# Output of a DFT surrogate for known or invented materials

We ran ML-r²SCAN on the (110) facet of cubic SrBa₂TeO₆ (Fm3̄m) and found that its ionization energy is 5.09 eV. We ran ML-r²SCAN+rVV10 on monoclinic cesium phosphide (Cs₃P₂) (C2/c) and found that its predicted Eg is 0.00 eV. When the TiO₂(001) (brookite type)/Pt(001) interface is calculated with ML-r²SCAN+rVV10 with HSE06 band edges, the electron barrier height is 1.12 eV. When monoclinic Cd₂ZnMg₃Te₄SeS (P2/c) is calculated with ML-r²SCAN+rVV10, quasi-harmonic to first order, the average linear CTE at room temperature (r2SCAN) is 5.4 ppm/°C.